compound & space group & case & method & remark & transition level above valence band (0/-1) [eV] \\
\hline
LiCuO & I4/mmm & C on O's site & ML-r2SCAN with HSE06 band edges & further charges may be stable & 1.3 \\
MoBaO$_{4}$ & I4$_{1}$/a & C-for-O substitution (C$_{\mathrm{O}}$) & ML-HSE06 & further charges may be stable & 4.0 \\
GeAsSe & Pnna & S-for-Se substitution (S$_{\mathrm{Se}}$) & ML-HSE06 & further charges may be stable & 2.3 \\
ordered In$_{0.2}$Al$_{0.8}$Sb & Imm2 & Mg-for-In substitution (Mg$_{\mathrm{In}}$) & ML-DD-RSH-CAM & further charges may be stable & 0.0 \\
NbScO$_{4}$ & P2/c & Ni-for-Sc substitution (Ni$_{\mathrm{Sc}}$) & ML-DD-RSH-CAM & further charges may be stable & 1.6 \\
IrSiO & P2$_{1}$/c & Si vacancy (V$_{\mathrm{Si}}$) & ML-HSE06 & further charges may be stable & 0.5 \\
CdTe & P6$_{4}$22 & Sb-for-Cd substitution (Sb$_{\mathrm{Cd}}$) & ML-r2SCAN+rVV10 with HSE06 band edges & further charges may be stable & 1.0 \\
Pr2Pd2O7 & Fd-3m & Pd on Pr's site & ML-DD-RSH-CAM & further charges may be stable; 4f levels left out & 1.7 \\